CuGe2Ir4Sc3Y in I-4m2, No. 119 by ML-r2SCAN, quasi-harmonic to first order -> average linear CTE at 300 K (r2SCAN) 9 ppm/K
GaLaO4Sr in P212121, No. 19 by ML-r2SCAN, quasi-harmonic to first order -> average linear CTE at 300 K (r2SCAN) 10 ppm/K
CuSn2Ge2P6Os in P-43m by ML-r2SCAN -> α_V/3 at 300 K 7 ppm/K
YbYAs in P21/m by ML-r2SCAN, quasi-harmonic to first order -> average linear CTE at 300 K (r2SCAN) 12 ppm/K